# ML estimates for possibly hypothetical materials (not simulated directly)

| Crystal | Method | Interfacial energy σ [J/m2] |
|---|---|---|
| BP(001)–ZrNi$_3$ interface | ML-r²SCAN | 1.03 |